Calculated results with some random noise added

{"compound": "monoclinic HfO2", "space_group": "P21/c", "system": "vacancy of O next to interstitial H", "method": "approximate HSE06", "binding energy of the complex (positive = bound) for (Vac_{O}–Hᵢ)³⁺ formed from Vac_{O}²⁺ + Hᵢ¹⁺ [eV]": -0.19}